These calculated values have been blurred a little, so none is exact

[approximate HSE06] 4H-SiC (space group P63mc), S on C's site next to a vacancy of C: binding energy of the complex (positive = bound) for neutral pair from neutral constituents = 3.32 eV
[approximate HSE06] β-silicon nitride, (Si_N–P_Si) defect complex (remark: some electrons of P_Si–Si_N(-3) may be the host's own; P_Si–Si_N can rearrange into a lower defect): binding energy of the complex (positive = bound) for (P_Si–Si_N)′′′ from P_Si′′ + Si_N′ = 3.72 eV